Machine-learning estimates, not calculations

orthorhombic LaRh(010) with a hexagonal PdTe(10-10) overlayer | ML-r²SCAN+rVV10 | work of separation: 2.13 J/m²
rhombohedral PdCoO2(0001) with a cubic LaMg3(100) overlayer | ML-r²SCAN+rVV10 | work of separation: 4.78 J/m²
cubic VRh3(110) with a trigonal Sb2Te(0001) overlayer | ML-r²SCAN+rVV10 | work of separation: 2.55 J/m²
P63/mmc Pt2B(10-10) on Pnnm FeP2(001) | ML-r²SCAN+rVV10 (remark: this method failed a lab check: work of separation) | work of separation: 3.1 J/m²